Formula & Symmetry & Case & Theory & Remark & Result \\
\hline
KSiNi2P12 & Pmmm & - & ML-r2SCAN meta-GGA & - & formation energy per atom -0.3 eV per atom \\
Ni3TaO2N2 & P4/mmm & - & ML-r2SCAN meta-GGA & - & bulk elastic modulus 223 GPa \\
WMgCs$_{3}$Br$_{3}$N$_{6}$O$_{4}$ & R3, #146 & - & ML-r2SCAN meta-GGA & - & average electron effective mass 7 m₀ \\
Gd3GaO6 & Cmc21 & neutral Ga vacancy, Ga-rich & ML-r2SCAN meta-GGA & - & E$_{f}$ 8.2 eV \\
Mg4RuO5 & I4/m & (101) surface & ML-RPBE & - & C adsorption energy (RPBE) 2.9 eV \\
ordered GaAs$_{0.5}$P$_{0.5}$ & P$\bar{4}$m2, #115 & substitutional Si on the Ga site & ML-r2SCAN with HSE06 band edges & further charges may be stable & donor level (1+/0) above E$_{v}$ 1.8 eV \\
a-SiO$_{2}$–crystalline Pt interface & - & - & ML-r2SCAN meta-GGA & a learned potential made the glass & work of adhesion W$_{ad}$ for rigid separation 0.4 J/m^2 \\
S$_{26}$H$_{36}$Al$_{2}$Cd$_{6}$As$_{2}$ & P$\bar{1}$, #2 & - & ML-r2SCAN+rVV10 & - & m$_{h}$* 7 m₀ \\
TiAl(101) on SnO2-ended BaSnO3(001) (cubic perovskite structure) & - & - & ML-r2SCAN+rVV10 with HSE06 band edges & - & φ$_{Bn}$ -0.7 eV \\
1L SnS/PdTe$_{2}$ interface & - & - & ML-r2SCAN+rVV10 with HSE06 band edges & this method failed a lab check & φ$_{Bn}$ 1.3 eV \\
amorphous Bi25Sb14Sn20Se41 & - & - & ML-r2SCAN+rVV10 & a learned potential made the glass & modulus of elasticity in tension 27 GPa \\
As$_{8}$Ga$_{17}$S$_{75}$ glass & - & - & ML-r2SCAN+D3 & a learned potential made the glass & estimated E$_{g}$ (without band tails) 1.7 eV \\